ML estimates for real and hypothetical materials (not first-principles results):

1. NaBiC2O6 (#15): ML-r²SCAN shifted to the HSE06 gap + SOC α_dir(589 nm) 0 per μm
2. UNCl10 (Cmc21): ML-r²SCAN+rVV10 shifted to the HSE06 gap α_dir(589 nm) 0 per μm
3. K2HfBr6 (#225): ML-r²SCAN+rVV10 shifted to the HSE06 gap α_dir(589 nm) 0 per μm
4. Ba2ScAlS5 (#36): ML-r²SCAN+rVV10 shifted to the HSE06 gap α_dir(589 nm) 0 per μm
5. Cs2Li7Sb3 (#160): ML-r²SCAN+rVV10 shifted to the HSE06 gap α_dir(589 nm) 3 per μm
6. LiPr2(CN2)2F3 (#15): ML-r²SCAN shifted to the HSE06 gap α_dir(589 nm) 0 per μm
7. K2LiSbO4 (#11): ML-r²SCAN shifted to the HSE06 gap α_dir(589 nm) 0 per μm
8. C8H6BrF3O (P-1): ML-r²SCAN+rVV10 shifted to the HSE06 gap α_dir(589 nm) 0 per μm
9. BaYLiTeS2 (#63): ML-r²SCAN+rVV10 shifted to the HSE06 gap α_dir(589 nm) 0 per μm
10. C11H15FSe2O5 (#5): ML-r²SCAN+rVV10 shifted to the HSE06 gap α_dir(589 nm) 0 per μm
11. La9Ni5O19 (#42): ML-r²SCAN+U shifted to the HSE06 gap α_dir(589 nm) 11 per μm
12. C16H12ClFO2Te (#2): ML-r²SCAN+rVV10 shifted to the HSE06 gap α_dir(589 nm) 0 per μm
13. Ag2InBSe4 (I-4): ML-r²SCAN shifted to the HSE06 gap α_dir(589 nm) 3 per μm
14. ZnCu(CN)4 (#227): ML-r²SCAN shifted to the HSE06 gap α_dir(589 nm) 0 per μm
15. Cs2CaCd2As8Se4S6 (P21212): ML-r²SCAN+rVV10 shifted to the HSE06 gap α_dir(589 nm) 0 per μm
16. NaGaTe2 (#33): ML-r²SCAN shifted to the HSE06 gap α_dir(589 nm) 0 per μm
17. BiSeBr (#156): ML-r²SCAN+rVV10 shifted to the HSE06 gap α_dir(589 nm) 1 per μm
18. Y2Te3 (#70): ML-r²SCAN+rVV10 shifted to the HSE06 gap α_dir(589 nm) 1 per μm
19. SmS2 (#166): ML-r²SCAN shifted to the HSE06 gap α_dir(589 nm) 0 per μm
20. C26H36P2S2 (#2): ML-r²SCAN+rVV10 shifted to the HSE06 gap α_dir(589 nm) 0 per μm
21. RbCe2(PO4)3 (#167): ML-r²SCAN shifted to the HSE06 gap α_dir(589 nm) 0 per μm
22. NbCl3 (#12): ML-r²SCAN+U+rVV10 shifted to the HSE06 gap α_dir(589 nm) 6 per μm
23. La2CoHfO6 (#14): ML-r²SCAN+U shifted to the HSE06 gap α_dir(589 nm) 0 per μm
24. Cs3Rb3Tl2Br8 (Cm): ML-r²SCAN+rVV10 shifted to the HSE06 gap α_dir(589 nm) 0 per μm